The following values are all machine-learning estimates of the named functional's results, rather than calculations or measurements. Some random noise has been added.

Density functional theory with ML-DFT-HSE06 puts the cumulative binding energy for a vacant site bordered by one Ga and three Mg in substitutional positions in α-germanium (remark: all defects neutral) at about 3.77 eV.
Within ML-DFT-HSE06, the complex binding energy for neutral defects (energy released on pairing) for the complex formed by O incorporated on the Ge sublattice and Au incorporated on the Si sublattice in zincblende Si₀.₅Ge₀.₅ (F4̄3m, compositionally ordered alloy) comes to 1.8 eV.
Question: For a defect pair of an Y dopant on a Si site and a Ru interstitial in zincblende SiGe (an ordered alloy), what is the pair binding energy for neutral defects (> 0 is attractive) in ML-DFT-HSE06? Answer: 2.17 eV.
For MgGa2O4(001) covered first with 0.40 ML of aluminum and then with Rh(001) (remark: not checked against measurements), we find the ML-DFT-r2SCAN relaxed interfacial work of separation to be about 1.7 J/m^2.
With ML-DFT-r2SCAN, the interfacial segregation energy (energy at the preferred interface site, taking the semiconductor interior as zero) for interstitial scandium at the plane of contact between amorphous Y0.8Al0.2O1.5 and Si(001) (remark: an idealized interface; a learned potential made the glass) is about -3.40 eV.
With ML-DFT-HSE06, the binding energy of the complex (neutral defects, positive = bound) for the fluorine-calcium pair (F$_{Ge}$–Ca$_{Ge}$) in Ge is 3.32 eV.
The relaxed separation energy per unit area obtained with ML-r2SCAN+rVV10 for Cu(111) on La2SiO5(100) with a sheet density of 7.6e14 fluorine atoms per cm² between them (remark: this method failed a lab check: a work of adhesion's change between two substrates) is 0.93 J/m^2.
In the case of the Cu(111)/RuO2(110) stack with nitrogen at a dose of 1.1e15 cm^-2 between the layers (remark: this method has passed no lab check, and failed one on pairs that react), the separation energy per unit area (after relaxation, impurity kept on the side that minimizes the energy) from ML-r2SCAN+rVV10 is 0.39 J/m^2.
The ML-DFT-HSE06 binding energy of the added interstitial for an interstitial lithium atom added to a single Al2V defect in silicon-I (remark: all defects neutral) is about 1.2 eV.
